Estimated by a model fitted to DFT

1. o-HfO2 (space group Pca21, No. 29), carbon-tellurium pair (C_O–Te_O): ML-DFT-HSE06 (remark: shallow levels aren't counted) trap level E_t − E_v (0/2-) 3.78 eV